Calculated results with some random noise added

formula; space group; case; functional; remark; result
zinc-blende GaSb; -; empty Ga lattice site immediately neighbouring substitutional Si on the Sb site; approximate HSE06; Si_Sb–v_Ga can rearrange into a lower defect; binding energy at E_F = the valence band's top -0.16 eV
monoclinic HfO2; P21/c; nearest-neighbor pair of Zr in place of one Hf atom and substitutional Al on the Hf sublattice; approximate HSE06; -; binding energy (positive if they attract) (between neutral defects) -0.15 eV
monoclinic Ga2O3; -; nearest-neighbour pair of a single N atom replacing O and the Be-on-Ga substitution; approximate HSE06; "Be_Ga–N_O(+4) has rearranged away from the named sites; Be_Ga–N_O(+4) may not be converged; the host may rearrange around Be_Ga–N_O(+4)"; binding energy of the complex formed via Be_Ga(0) + N_O(+4) → Be_Ga–N_O(+4) 2.1 eV
diamond cubic Si; Fd-3m; Sn substituting for Si with the S_Si substitutional defect as its nearest neighbour; approximate HSE06; -; transition level for +1/0 relative to the VBM 0.51 eV
rutile SnO2; -; Sb interstitial with charge +3; approximate r2SCAN; -; migration barrier (along [1 -1 0]) 1.27 eV
α-quartz SiO2; -; As_Si-C_O pair; approximate HSE06; As_Si–C_O can rearrange into a lower defect; depth of the 0/-1 level below the CBM 2.96 eV
zincblende GaAs; -; interstitial vanadium diffusion, q = +2, unpaired electrons: 3; approximate r2SCAN meta-GGA; -; barrier to long-range migration in three dimensions 1.87 eV
Hf0.5Zr0.5O2 in hafnia's polar orthorhombic form, with Hf and Zr in alternate (001) planes; -; complex of tantalum substituting for hafnium and a hydrogen interstitial; approximate HSE06; -; energy of the +2/0 transition above the valence band top 3.05 eV
fcc Al; -; He_int; approximate r2SCAN; -; migration enthalpy (in all three dimensions) 0.03 eV
wurtzite BeO; -; N on the O site paired with a O vacancy carrying total charge -1; approximate r2SCAN; At the highest saddle the closed shell isn't the lowest electronic state; long-range migration barrier (within the (0 0 1) plane) 5.5 eV
diamond; -; Mg_C substitutional defect immediately neighbouring a single N atom replacing C; approximate HSE06; -; (0/-1) level measured from the valence band maximum 2.55 eV
wurtzite GaN; P63mc; nearest-neighbor pair of a Ga atom at an interstitial site and Fe replacing a Ga atom; approximate HSE06; Fe_Ga–Ga_i(+3) has rearranged away from the named sites; Fermi-level-dependent binding energy at the valence band's top 1.36 eV